Crystal & Symmetry & Case & Functional & Defect formation energy E$_{form}$ of a closely spaced antisite pair [eV] \\
\hline
Y8Al3 & P-1 & Al and Y on each other's sites, charge: 0 & ML-DFT (r2SCAN) & 1.4 \\
Cr$_3$Ru$_{13}$Si$_{16}$ (chromium ruthenium silicide) & R3, no. 146 & (Ru_Si + Si_Ru) defect complex, charge: 0 & ML-DFT (r2SCAN) & 2.1 \\
InMo4Se8 & F-43m & In and Mo on each other's sites, charge: 0 & ML-r2SCAN+rVV10 & 3.2 \\
Fe$_2$VAs (iron vanadium arsenide) & Fm$\bar{3}$m, no. 225 & one arsenic and one vanadium atom with their lattice sites swapped, charge: 0 & ML-DFT (r2SCAN) & 1.6 \\
Al2Mo5W5 & R3m & Mo and Al on each other's sites, charge: 0 & ML-DFT (r2SCAN) & 0.8 \\
BaNiIrZn intermetallic & R3m, no. 160 & (Ni_Ir + Ir_Ni) defect complex, charge: 0 & ML-DFT (r2SCAN) & 0.0 \\
Hf3Ge & Pm-3n & Ge and Hf on each other's sites, charge: 0 & ML-DFT (r2SCAN) & 1.6 \\
CRu & Pm$\bar{3}$m, no. 221 & (Ru_C + C_Ru) defect complex, charge: 0 & ML-DFT (r2SCAN) & 4.4 \\
TmAgSn intermetallic & F$\bar{4}$3m, no. 216 & (Sn_Ag + Ag_Sn) defect complex, charge: 0 & ML-DFT (r2SCAN) & 2.1 \\
SrIrSn4 & Pmma & Sn and Ir on each other's sites, charge: 0 & ML-DFT (r2SCAN) & 2.3 \\
SrMgZnN$_2$ (strontium magnesium zinc nitride) & P3m1, no. 156 & (Zn_Mg + Mg_Zn) defect complex, charge: 0 & ML-DFT (r2SCAN) & 0.4 \\
Ta$_3$MoS$_6$ (tantalum molybdenum sulfide) & P6$_3$22, no. 182 & (Mo_Ta + Ta_Mo) defect complex, charge: 0 & ML-DFT (r2SCAN) & 0.7 \\
SiAsS$_3$ & R$\bar{3}$, no. 148 & (As_S + S_As) defect complex, charge: 0 & ML-r2SCAN+rVV10 & 2.1 \\
CuAu-ordered InCuSe$_2$ & - & (Cu_In + In_Cu) defect complex, charge: 0 & ML-DFT (r2SCAN) & 0.7 \\
Ni$_2$B (nickel boride) & I4/mcm, no. 140 & (B_Ni + Ni_B) defect complex, charge: 0 & ML-DFT (r2SCAN) & 3.0 \\
Ga$_2$GeS$_5$ & Pnnm, no. 58 & (Ga_Ge + Ge_Ga) defect complex, charge: 0 & ML-DFT (r2SCAN) & 0.4 \\